Estimated by a model fitted to DFT

compound; symmetry; case; functional; remark; result
ZnSe; -; chromium–carbon complex (Cr_i–C_Zn); ML-estimated HSE06; shallow levels aren't counted; ε(+1/+2) − Ev 0.77 eV
zinc-blende AlAs; F-43m; Ta on Al's site next to interstitial Li; ML-HSE06; shallow levels aren't counted; ε(+1/+2) − Ev 0.9 eV
α-Al2O3; R-3c; Hf on Al's site next to interstitial Be; ML-HSE06; shallow levels aren't counted; ε(+1/+3) − Ev 4.84 eV
GaN; -; copper–lithium complex (Cu_i–Li_Ga); ML-estimated HSE06; shallow levels aren't counted; ε(−1/0) − Ev 1.78 eV
monoclinic ZrO2; P2_1/c; tungsten–scandium complex (W_Zr–Sc_Zr); ML-HSE06; shallow levels aren't counted; ε(+1/+2) − Ev 0.25 eV
bixbyite In2O3; Ia-3; Al on In's site next to B on In's site; surrogate HSE06; shallow levels aren't counted; ε(+1/+2) − Ev 0.39 eV
4H-SiC; P63mc; vanadium (V, which isn't a vacancy) on Si's site next to interstitial Co; surrogate HSE06; shallow levels aren't counted; ε(−1/0) − Ev 2.85 eV
bixbyite Y2O3; -; zinc–nitrogen complex (Zn_Y–N_O); ML-predicted HSE06; shallow levels aren't counted; ε(+3/+4) − Ev 0.3 eV
zinc-blende GaAs; F-43m; Re on Ga's site next to Se on As's site; ML-estimated HSE06; shallow levels aren't counted; ε(0/+1) − Ev 0.89 eV
2H-MoS2; P63/mmc; Ca on Mo's site next to interstitial H; ML-HSE06; shallow levels aren't counted; ε(−1/0) − Ev 0.22 eV
MgO; Fm-3m; In on Mg's site next to N on O's site; ML-HSE06; shallow levels aren't counted; ε(+1/+2) − Ev 0.36 eV
rhombohedral LaAlO3; R-3c; Na on Al's site next to Zr on La's site; estimated HSE06; shallow levels aren't counted; ε(−2/−1) − Ev 5.11 eV